Learned estimates of DFT results.

BaSF in C2/m, #12 by ML-r2SCAN → hole mass 3.0 m_e
(01-12) Rb3KBa2Cu2 surface in P3m1, #156 by ML-RPBE → adsorption energy of H by RPBE -0.2 eV